Surrogate-model predictions

compound, system, method, result
AlAs, "Ta_int [+5], zinc-blende", ML-r2SCAN, migration enthalpy 2.4 eV
ZB GaAs, Ga replacing an As atom next to a Cr atom at an interstitial site, ML-estimated HSE06, binding energy (attraction positive) for Ga_As(-2) + Cr_i(+1) → Ga_As–Cr_i(-1) 1.21 eV
4H-SiC, P_C-Sn_C pair, ML-HSE06, complex binding energy for total charge +2 -0.42 eV
monoclinic HfO2, interstitial Cd atom with charge 0, ML-estimated r2SCAN, migration enthalpy 2.17 eV